ML estimates for real and hypothetical materials

When β-Al0.5In0.25Ga1.25O3/β-Al1.5Ga0.5O3 on β-Al1.5Ga0.5O3(−201) is calculated with an ML model of a dielectric-dependent hybrid with spin–orbit coupling (remark: this method failed a lab check), the conduction-band edge of β-Al1.5Ga0.5O3 above that of β-Al0.5In0.25Ga1.25O3 is 1.1 eV.